Estimates, from a fitted model

Columns: ML-estimated fundamental gap [eV]; ML-estimated thermal conductivity [W/m·K]
Mg₀.₅₈Zn₀.₄₂SiN₂ = 5.00 12
ZnAg₀.₂Cu₁.₈SiTe₄ = 1.41 2.1
Ca3Te2MoO10 = 3.76 1.5
In0.49Ga0.51NO0.052 = 1.91 27
Ge0.4Ca0.6Se = 1.76 1.1
Ca2Ta0.9Nb0.1InO6 (space group P21/c) = 3.93 3.1
Al₀.₀₈In₀.₉₂Sb = 0.36 5.4
CoBa₂O₃ = 1.59 1.6
SiTe₃ = 0.94 1.5
CeLiTe₂ = 1.58 1.2
Ag2SnTe3 = 0.23 0.57
EuSiPdS₄ = 1.92 1.9
Ba₂Gd₀.₉Dy₀.₁InTe₅ = 1.36 0.61
LiTe = 1.10 2.3
hexagonal LiGeAs (space group No. 186) = 0.83 4.0
Ag₃Na₂Sb₃O₇ = 2.56 1.3